Surrogate-model predictions

SiC (F-43m), P migration by the interstitial mechanism, 3C, charge +1 by estimated DFT (r2SCAN) -> migration barrier 1.98 eV
Al₂O₃ (#167), diffusion of aluminum-site barium via aluminum vacancies, corundum, net charge -4 by ML-estimated DFT (r2SCAN) -> migration barrier 2.67 eV
C (#227), diffusion of carbon-site titanium via carbon vacancies, diamond-cubic, doubly positive by ML-estimated DFT (r2SCAN) -> migration barrier 8.78 eV